Compound & Symmetry & System & Functional & Remark & (+1/0) CTL above the VBM [eV] \\
\hline
Pt3 Se8 Ta2 & Pbam, #55 & native selenium interstitial & ML-HSE06 & further charges may be stable & 0.30 \\